ML-DFT-r2SCAN predicts that Nb6WY (Amm2) has a ρλ along the most favorable axis of 7 ×10⁻¹⁶ Ω m². ML-DFT-r2SCAN gives Ba2Pd6GeTe (C2/m) a ρλ along the most favorable axis of 26 ×10⁻¹⁶ Ω m². ML-r2SCAN+rVV10 gives Cr3NiBi (Pnma) a ρλ along the most favorable axis of 20 ×10⁻¹⁶ Ω m². ML-DFT-r2SCAN predicts that Ca3Ag2Sb3 (Cmcm) has a ρλ along the most favorable axis of 30 ×10⁻¹⁶ Ω m². ML-DFT-r2SCAN predicts that Sr2Pd6SnGe (C2/m) has a ρλ along the most favorable axis of 19 ×10⁻¹⁶ Ω m². ML-DFT-r2SCAN predicts that Zr2Mg3Pt3 (Pmmm) has a ρλ along the most favorable axis of 12 ×10⁻¹⁶ Ω m². ML-DFT-r2SCAN predicts that NiFe3 (Pmm2) has a ρλ along the most favorable axis of 6.8 ×10⁻¹⁶ Ω m². ML-DFT-r2SCAN gives Ag8Au3 (C2/m) a ρλ along the most favorable axis of 10 ×10⁻¹⁶ Ω m². ML-DFT-r2SCAN predicts that Ca2SnNi4As3 (P-4m2) has a ρλ along the most favorable axis of 12 ×10⁻¹⁶ Ω m². ML-DFT-r2SCAN gives AgPdTe4 (C2/m) a ρλ along the most favorable axis of 13 ×10⁻¹⁶ Ω m². ML-DFT-r2SCAN predicts that CoZr2Mo (C2/m) has a ρλ along the most favorable axis of 12 ×10⁻¹⁶ Ω m². ML-DFT-r2SCAN predicts that NiAg9 (Pcc2) has a ρλ along the most favorable axis of 10 ×10⁻¹⁶ Ω m². ML-DFT-r2SCAN predicts that La2GaIr4P3 (P-1) has a ρλ along the most favorable axis of 17 ×10⁻¹⁶ Ω m². ML-DFT-r2SCAN predicts that Rb5GeBi3 (P63/mcm) has a ρλ along the most favorable axis of 54 ×10⁻¹⁶ Ω m². ML-DFT-r2SCAN predicts that Y2IrPdGa4 (Amm2) has a ρλ along the most favorable axis of 11 ×10⁻¹⁶ Ω m². ML-r2SCAN+rVV10 predicts that As2YSe6 (C2/m) has a ρλ along the most favorable axis of 24 ×10⁻¹⁶ Ω m².